Surrogate-model predictions

compound  theory  remark  work of separation [J/m²]
cubic LiI (100) on an orthorhombic InS (100) substrate  ML-predicted r²SCAN+rVV10  -  0.2
Fm-3m PtIn2(110) on Pn-3m SiC2N4(110)  ML-predicted r²SCAN+rVV10  this method failed a lab check: work of separation  0.56
rhombohedral LiPb (101̄1) on a cubic TbMg (100) substrate  ML-predicted r²SCAN+rVV10  -  2.03
P63/mmc Sm(0001) on I4/mcm CuAl2(211)  ML-predicted r²SCAN+rVV10  -  2.63
cubic NbRh₃ (110) on a cubic MgAl₂O₄ (110) substrate  ML-predicted r²SCAN+rVV10  this method failed a lab check: work of separation  2.11
monoclinic HfO₂ (101̄) on a rhombohedral ScAlCO (011̄2) substrate  ML-predicted r²SCAN+rVV10  -  1.59
cubic GdSb (100) on a hexagonal GaN (101̄0) substrate  ML-predicted r²SCAN+rVV10  this method failed a lab check: work of separation  1.56
P4/nmm BaZrN2(001) on P42/mnm TiO2(100)  ML-predicted r²SCAN+rVV10  -  0.74
Al3Sc(111) on ReB2(11−20) (rhenium diboride structure)  ML-predicted r²SCAN+rVV10  this method has passed no lab check, and failed one on pairs that react  3.89
orthorhombic Nd₂S₃ (101) on an orthorhombic Bi₂Al₄O₉ (010) substrate  ML-predicted r²SCAN+rVV10  -  0.48
P63/mmc Ho(10-10) on I4/mmm TiGa3(101)  ML-predicted r²SCAN+rVV10  -  3.14
hexagonal Tb (0001) on a hexagonal GaS (0001) substrate  ML-predicted r²SCAN+rVV10  this method failed a lab check: work of separation  2.43
cubic YIr₂ (110) on a TiO₂ (101) (I4₁/amd) substrate  ML-predicted r²SCAN+rVV10  this method failed a lab check: work of separation  1.88
cubic Pd (100) on a SiO₂ (110) (I4̄2d) substrate  ML-predicted r²SCAN+rVV10  this method failed a lab check: work of separation  1.6
cubic LaMg₃ (111) on a cubic Cu₃Au (111) substrate  ML-predicted r²SCAN+rVV10  -  2.76
TiSi₂ (010) (Cmcm) on a cubic RbF (100) substrate  ML-predicted r²SCAN+rVV10  this method failed a lab check: work of separation  0.53
hexagonal Hf (101̄1) on a cubic TmAu (110) substrate  ML-predicted r²SCAN+rVV10  -  2.88
Immm Rb2PtS2(001) on P42/mnm SnO2(110)  ML-predicted r²SCAN+rVV10  -  0.72
cubic NaI (100) on a tetragonal NiF₂ (100) substrate  ML-predicted r²SCAN+rVV10  -  0.54
I4/mcm CuAl2(110) on Im-3m Ta(111)  ML-predicted r²SCAN+rVV10  -  4.62
I4/mmm Gd2BiO2(101) on Fd-3m HfW2(110)  ML-predicted r²SCAN+rVV10  -  2.98
cubic ZrO₂ (111) on a hexagonal ZnO (0001)A substrate  ML-predicted r²SCAN+rVV10  -  1.98
P6/mmm YSi2(10-10) on I-42d CuInS2(110)  ML-predicted r²SCAN+rVV10  this method failed a lab check: work of separation  0.75
Pt (111)/Si-terminated V₃Si (111) interface  ML-predicted r²SCAN+rVV10  this method has passed no lab check, and failed one on pairs that react  4.97
Pm-3n V3Si(110) on Fd-3m LaRh2(110)  ML-predicted r²SCAN+rVV10  -  4.74
P6/mmm SrPd5(0001) on P63/mmc Ta2AlC(0001)  ML-predicted r²SCAN+rVV10  -  5.63
tetragonal CrO₂ (100) on a tetragonal RuO₂ (101) substrate  ML-predicted r²SCAN+rVV10  -  1.26
cubic Co (111) on a hexagonal TiB₂ (101̄1) substrate  ML-predicted r²SCAN+rVV10  -  4.59
cubic ZrIr₃ (100) on a cubic CaF₂ (111) substrate  ML-predicted r²SCAN+rVV10  this method failed a lab check: work of separation  0.79
Pm-3m TbMg(100) on Pbam Ru5Si3(010)  ML-predicted r²SCAN+rVV10  -  3.87
tetragonal TaTe₄ (100) on a monoclinic Ta₂Se₃ (101̄) substrate  ML-predicted r²SCAN+rVV10  -  0.35
cubic PaAs (100) on a cubic VRh₃ (110) substrate  ML-predicted r²SCAN+rVV10  -  3.99